Task: estimate the ML-r2SCAN result for amorphous Co0.58B0.27P0.15 (remark: a learned potential made the glass).
Answer: density 7.4 g/cm³

Task: estimate the ML-r2SCAN with HSE06 band edges result for a NbB2/6H-SiC(0001) Schottky contact (remark: this method failed a lab check).
Answer: electron barrier 0.1 eV

Task: estimate the ML-r2SCAN+rVV10 result for a Rh(001)/Mo2C(110) (ζ-Fe2N structure) stack (remark: this method failed a lab check).
Answer: work of separation 5.0 J/m²

Q: What does ML-r2SCAN+rVV10 give for Fm-3m NiSi2(110) on C2/c BiVO4(010) (remark: this method failed a lab check)?
A: The work of separation is 1.0 J/m².

Q: What does ML-HSE06 give for N incorporated on the Te sublattice in chalcopyrite lithium aluminum telluride (remark: further charges may be stable)?
A: The transition level above valence band (0/-1) is 0.4 eV.

Task: estimate the ML model of the study of adsorption in HSE06+D4 (starting from r2SCAN's structures) result for the (01-12) surface of SrPtZn2 in R-3m.
Answer: adsorption energy of O by HSE06+D4 -1.2 eV

Task: estimate the ML-r2SCAN result for the (0001) surface of high quartz (silicon dioxide) (from the bulk band edges).
Answer: ionization energy 9.7 eV

Task: estimate the ML-r2SCAN result for the (001) surface of CsCaPS4 in P21/m.
Answer: ionization energy 4.0 eV

Q: What does ML-r2SCAN give for Gd2SnGeS7 in P3?
A: The hole mass is 1.7 m_e.

Q: What does ML-r2SCAN+rVV10 give for Be(0001) on CaTiO3(100) (orthorhombic perovskite structure) (remark: this method failed a lab check)?
A: The work of separation is 1.2 J/m².

Task: estimate the ML-r2SCAN result for a TiB/O-terminated diamond(001) Schottky contact.
Answer: interface energy -5.0 J/m²

Q: What does ML-r2SCAN give for a neutral O vacancy in LaBiOS2 in P21/m (O-rich)?
A: The formation energy is 4.4 eV.

Q: What does ML-r2SCAN+U give for FeSbP5O15 in Pc?
A: The shear modulus is 25 GPa.

Q: What does ML-DD-RSH-CAM give for F incorporated on the Se sublattice in W2SeS3 in Pm (remark: further charges may be stable)?
A: The transition level above valence band (0/-1) is 1.3 eV.

Q: What does ML-r2SCAN give for Er2Mg(SO4)2(TeO3)2 in P-1?
A: The hole mass is 6 m_e.

Task: estimate the ML-r2SCAN result for Pt0.55Zr0.35Ti0.1 glass (remark: a learned potential made the glass).
Answer: formation energy -1.0 eV/atom

Q: What does ML-r2SCAN with HSE06's shift give for amorphous Ge40Te38S22 (remark: a learned potential made the glass; this method failed a lab check)?
A: The estimated Tauc gap is 0.6 eV.

Q: What does ML-r2SCAN give for the (001) surface of Y4Sb3Te in Pmmm?
A: The adsorption energy of OH by r2SCAN is -1.2 eV.

Task: estimate the ML-r2SCAN result for NbNi3Au2 in Cmmm (remark: without LO-TO splitting).
Answer: highest zone-center phonon frequency 248 cm-1

Task: estimate the ML-r2SCAN+rVV10 with HSE06 band edges result for a S vacancy in ZnIn2TeS3 in P1 (at the chemical potential limit most favorable to the defect) (remark: further charges may be stable).
Answer: formation energy with Fermi level in mid gap 1.2 eV

Task: estimate the ML-G0W0 with spin-orbit coupling result for Cd3Ga7Si3As8P5 in I-42m.
Answer: estimated band gap 1.7 eV

Q: What does ML-r2SCAN give for In2AlCrS6 in C2/c?
A: The mean linear thermal expansion at 300 K is 8 ppm/K.

Q: What does ML-HSE06 + SOC give for the InAs0.875P0.125/In0.75Al0.25P interface on a (001) InP substrate (remark: this method failed a lab check)?
A: The hole barrier from the first layer into the second is 0.6 eV.

Q: What does ML-r2SCAN+rVV10 with HSE06 band edges give for a Cu(111) contact to ZrS2 monolayer (remark: this method failed a lab check)?
A: The electron barrier is 0.3 eV.